Machine-learning estimates (not simulated directly):

* rhombohedral Li<sub>2</sub>CrO<sub>4</sub> [#148]: ML-r²SCAN m<sub>e</sub>* 17 m0
* monoclinic Cs<sub>2</sub>MgGeO<sub>4</sub> [#8], (31-2) slab, from the bulk band edges: ML-HSE IP 5.6 eV
* monoclinic Mn(CO<sub>3</sub>)<sub>2</sub> [#4]: ML-r²SCAN electronic part of the relative permittivity (ε<sub>el</sub>) 4.4
* melt-quenched amorphous W<sub>71</sub>Sb<sub>24</sub>Te<sub>5</sub>: ML-r²SCAN+rVV10 (remark: a learned potential made the glass) Young's modulus of elasticity 113 GPa
* tetragonal Cd<sub>7</sub>Ga<sub>2</sub>SeS<sub>8</sub>O [#82], temperature: 300: ML-r²SCAN+rVV10 isotropic average of the lattice thermal conductivity tensor at 300 K without isotopic disorder (phonon Boltzmann equation, r2SCAN meta-GGA) 3 W m-1 K-1
* PdPa2Se [P4/mmm], (100) surface: ML-r²SCAN+rVV10 surface formation energy 1.4 J m-2
* hexagonal ScAl<sub>3</sub>C<sub>3</sub> [#194], nitrogen incorporated on the carbon sublattice: ML-r²SCAN with HSE06 band edges (remark: further charges may be stable) (1+/0) charge transition level above the VBM 0.7 eV
* Fe2TeO6 [Pbcn]: ML-HSE electronic part of the relative permittivity (ε<sub>el</sub>) 5.0
* melt-quenched amorphous Si<sub>0.53</sub>Al<sub>0.35</sub>Y<sub>0.07</sub>Ti<sub>0.05</sub>O<sub>1.13</sub>N<sub>0.44</sub>: ML-r²SCAN (remark: a learned potential made the glass) estimated E<sub>g</sub> (with band tails) 2.6 eV
* orthorhombic Li<sub>2</sub>Pt<sub>18</sub>W<sub>3</sub>Au<sub>3</sub> [#42]: ML-r²SCAN shear modulus G 79 GPa
* MgS<sub>0.375</sub>Se<sub>0.625</sub>–InP heterointerface grown on InP(001): ML-HSE06 with spin–orbit coupling (remark: this method failed a lab check) conduction band offset ΔE<sub>c</sub> (positive if lower in the first layer) -0.8 eV
* tetragonal Ga<sub>2</sub>AuIn [#111]: ML-r²SCAN E<sub>f</sub> -0.1 eV per atom
* tetragonal Th<sub>2</sub>Mg<sub>4</sub>TiZn<sub>2</sub>O<sub>12</sub> [#77], zinc diffusion via vacancies, ion charge: 2, path: the easiest: ML-HSE06 on a learned potential's paths diffusion energy barrier 1.0 eV
* Ti3V10O16 [Pm-3n], (111) surface: ML-r²SCAN IP 3.2 eV
* VCrTe [R3m]: ML-r²SCAN shear modulus G 37 GPa
* melt-quenched amorphous Te<sub>33</sub>Ta<sub>30</sub>Se<sub>26</sub>Ga<sub>11</sub>: ML-r²SCAN+rVV10 (remark: a learned potential made the glass) formation energy E<sub>f</sub> -0.5 eV per atom